Throughout this document, values are a machine-learned model's estimates of what the named functional would produce, not calculations or measurements. Some random noise has been added.

The entry for a defect pair in monolayer WSe2 with an adsorbed Al atom next to one Zr atom adsorbed on the sheet records the ML-estimated HSE06 association energy (energy released on pairing, with all species neutral) as 2.5 eV.
Density functional theory with ML-estimated HSE06 puts the neutral binding energy (referenced to the two isolated neutral defects, positive if pairing is favoured) for the 1NN complex of N at an interstitial site with Zn at a site normally held by Si in Si2N2O (Cmc21) at 2.6 eV.
The ML-estimated HSE06 functional places the defect-pair binding energy (all species neutral, positive for attraction) for a vacancy left by a missing Be atom next to the As_O substitutional defect in wurtzite BeO at 7.1 eV.
For a system consisting of an adsorbed Au atom with an adsorbed Li atom as its nearest neighbour in monolayer WSe2, the ML-estimated HSE06 neutral-state binding energy is about 2.0 eV.
When the Zn-on-Ti substitution and the Ag-on-Ti substitution in adjacent positions in the TiO2 (I41/amd) lattice is treated with ML-estimated HSE06, the pairing energy (isolated neutral defects minus neutral pair, positive if bound) is about -0.3 eV.
As for the Nb interstitial directly beside Bi occupying one P site in InP, the pair binding energy (energy of the isolated neutral defects minus that of the neutral pair) with ML-estimated HSE06 comes out at about 0.6 eV.
ML-estimated HSE06 predicts the defect-pair binding energy for the Hf-on-Ga substitution immediately neighbouring the H interstitial in zinc-blende GaAs (remark: all defects neutral) to be 1.3 eV.
The value we adopt for the ML-estimated HSE06 pairing energy (isolated neutral defects minus neutral pair, positive if bound) of the Cl-on-N substitution and B substituting for Al on neighbouring sites in AlN is 2.88 eV.
For the defect-pair binding energy of rutile TiO2 with Pt at a site normally held by Ti sitting right next to the Ti_i defect (remark: all defects neutral), ML-estimated HSE06 yields 2.33 eV.
The ML-estimated HSE06 functional places the pair binding energy (energy of the isolated neutral defects minus that of the neutral pair) for Ru occupying one Al site and Br substituting for N in adjacent positions in the wurtzite AlN lattice at 1.18 eV.
Within ML-estimated HSE06, the neutral-pair binding energy (positive when the pair is more stable than its separate neutral parts) for the nearest-neighbour pair of a single Re atom replacing Zn and a single Si atom replacing Zn in ZnO (P63mc) comes to -0.1 eV.
